Machine-learning estimates, not calculations

surrogate HSE06 predicts that substitutional Si on the B sublattice next to a Cr atom at an interstitial site in hexagonal BN has a complex binding energy with E_F at the conduction band's bottom of 1.15 eV.
ML-HSE06 gives the As_O substitutional defect and a single Cu interstitial on neighbouring sites in beta-Ga2O3 [C2/m] a pair binding energy (As_O(0) + Cu_i(+1) → As_O–Cu_i(+1)) of 0.7 eV.